A machine-learned model estimated all of the following values to approximate the stated functional; they are not calculations or measurements. Some random noise has been added.

Result for the CuZn(110)-on-CoSi(110) (FeSi structure) interface carrying 0.61 ML of F (remark: not checked against measurements), surrogate r2SCAN level, relaxed separation work (lower of the values for leaving the impurity on the film or on the substrate): about 0.0 J/m2.
The surrogate r2SCAN data give the relaxed separation energy per unit area for an interface holding P at 9.3 atoms per nm² between Ir(111) and Ti-ended 211 MAX-type Ti2AlN(0001) (remark: not checked against measurements) as about 2.5 J/m².
For a system consisting of the nearest-neighbour configuration of substitutional Cu on the Ge site and Ti at a site normally held by Ge in germanium, the surrogate HSE06 neutral-pair binding energy is 1.17 eV.
The predicted work of separation for NiAl(110) on molybdenum disilicide-type WSi2(001) with 7.3 S atoms per square nanometre where the two meet (remark: this method has passed no lab check, and failed one on pairs that react), using surrogate r2SCAN+rVV10, is 1.5 J/m2.
At the surrogate HSE06 level, the binding energy for Sb substituting for O adjacent to the Zr-on-Al substitution in θ-Al2O3 (remark: all defects neutral) is 2.6 eV.
The surrogate HSE06 result for the vacancy-dopant cluster binding energy (amount by which the neutral cluster lies below all its isolated neutral parts) of the C4V complex in silicon is 2.3 eV.
We consider Pd(111)/C-ended WC(0001) (tungsten carbide structure) with 1.3e15 O atoms per square centimetre between film and substrate (remark: this method has passed no lab check, and failed one on pairs that react), for which the surrogate r2SCAN+rVV10 relaxed work of separation (cost per unit area of detaching the film, with the impurity on the more favourable face) is 0.6 J/m2.
The short answer is that the surrogate r2SCAN best-site segregation energy for PdTe (relaxed from COD 1538227) on Si(111) with the Ti interstitial at the interface (remark: an idealized interface) is about -2.0 eV.
The surrogate HSE06 pairing energy (isolated neutral defects minus neutral pair, positive if bound) for a defect pair in SiGe, ordered as zinc blende (the real alloy is random) with the Zn_i defect next to substitutional S on the Si site is 1.7 eV.
In surrogate r2SCAN, the segregation energy (energy change on moving the dopant from inside the semiconductor to its most stable interface site) associated with C at a site normally held by Si at the interface of SiGe(110) with an overlayer of Ru2Si (remark: an idealized interface) is 0.68 eV.
Density functional theory with surrogate HSE06 puts the binding energy for the Hf_Zr substitutional defect as a nearest neighbour of the P_Zr substitutional defect in monoclinic ZrO2 (remark: all defects neutral) at 0.2 eV.
Modelling the C interstitial as a nearest neighbour of Zr occupying one Ge site in SiGe (remark: all defects neutral) with surrogate HSE06, one finds that the defect-pair binding energy is 2.50 eV.
For the first-neighbour pair formed by the Na-on-Ge substitution and a substitutional Na atom in germanium, the surrogate HSE06 binding energy (neutral pair relative to its separate neutral parts, positive if bound) is 2.2 eV.
In the surrogate HSE06 description of the S interstitial in the first coordination shell of the Te-on-F substitution in fluorite CaF2, the pair binding strength (energy by which the neutral pair lies below its separate neutral constituents) is 2.28 eV.
Surrogate HSE06 | Ta occupying one Ge site paired with Na at an interstitial site at nearest-neighbour distance in Ge (Fd-3m) | pair binding energy (neutral charge states, negative if unbound) | 0.8 eV
Evaluating the segregation energy (final minus initial energy as the dopant leaves the semiconductor interior for the best interface site) for Al occupying one Si site at the interface that Si(111) forms with HfRh3 (remark: an idealized interface) with surrogate r2SCAN gives about -1.6 eV.
We report the surrogate HSE06 binding energy for the nearest-neighbour pair of the In-on-Si substitution and B at a site normally held by Si in SiGe (remark: all defects neutral) as 0.4 eV.
The surrogate HSE06 prediction for the pairwise binding energy of an interstitial H atom paired with a single vanadium atom replacing Ge at nearest-neighbour distance in SiGe (remark: all defects neutral) is 1.53 eV.
